ML-DFT-r2SCAN predicts that rhombohedral SrMg4CuIn2 (R-3m, #166) has a ΔHf of -0.19 eV/atom.
ML-HSE06 + spin-orbit coupling predicts that the Ga0.1875Al0.8125P/Ga0.8125Al0.1875As interface on a (001) GaAs substrate (remark: this method failed a lab check) has a valence-band edge of Al0.8125Ga0.1875P above that of Al0.1875Ga0.8125As of -0.69 eV.
ML-DFT-r2SCAN gives trigonal Cr6Ir7S7 (P3m1, #156) a ΔHf of -0.45 eV/atom.
ML-DFT-r2SCAN predicts that cubic GaRe3 (Fm-3m, #225) has a ΔHf of 0.16 eV/atom.